Predictions of a model fitted to DFT for known or invented materials (not simulated directly):

ML-RPBE run on Hf5As2Se4 [R-3m], (0001) surface finished: DFT (RPBE) adsorption energy for N* = 1.77 eV
an ML model of the study of adsorption in HSE06 (starting from r2SCAN's structures) run on SnSc2Se [Cmcm], (010) surface finished: ΔE_H* (HSE06) = 0.29 eV
ML-RPBE run on GaTiHf4Y4N8 [I4/m], (110) surface finished: DFT (RPBE) adsorption energy for H* = -0.48 eV
ML-RPBE run on Cu2SrBa [P63mc], (10-10) surface finished: DFT (RPBE) adsorption energy for H* = -0.38 eV
ML-r2SCAN meta-GGA run on TaVSi [Fddd], (011) surface finished: ΔE_H* (r2SCAN) = -1.02 eV
ML-RPBE run on AlGaZnTe4 [Cm], (201) surface finished: DFT (RPBE) adsorption energy for N* = 1.34 eV
an ML model of the study of adsorption in HSE06 (starting from r2SCAN's structures) run on InCsO2 [Fd-3m], (111) surface finished: ΔE_H* (HSE06) = -1.20 eV
an ML model of the study of adsorption in HSE06 (starting from r2SCAN's structures) run on ZrLa13Ge7Se7 [R3], (10-17) surface finished: CO adsorption energy (HSE06) = -1.42 eV